Calculated results with some random noise added

approximate HSE06 gives the N–Sn complex (N_{O}–Sn_{Hf}) in baddeleyite-type hafnium dioxide a (-1/+1) transition level below the conduction band of 4.16 eV.
approximate HSE06 predicts that N on C's site next to interstitial H in 4H-SiC [P63mc] has an Eb for p-type limit, EF = Ev (positive if bound) of -0.57 eV.